Surrogate-model predictions

According to estimated r²SCAN+rVV10, a trinickel silicide (100)/Cr$_5$B$_3$ (001) junction has a W$_{sep}$ of 6.06 J/m².
At the estimated r²SCAN+rVV10 level, I4/mmm TiAl3(112) on Pnma Sb2Se3(100) (remark: this method failed a lab check: work of separation) shows a W$_{sep}$ of 1.27 J/m².
According to estimated r²SCAN+rVV10, a niobium tetratelluride (110)/barium orthoplumbate (110) junction (remark: this method failed a lab check: work of separation) has a W$_{sep}$ of 0.45 J/m².
At the estimated r²SCAN+rVV10 level, a Bi$_2$Te$_2$Se (0001)/zirconium diselenide (0001) junction shows a W$_{sep}$ of 0.23 J/m².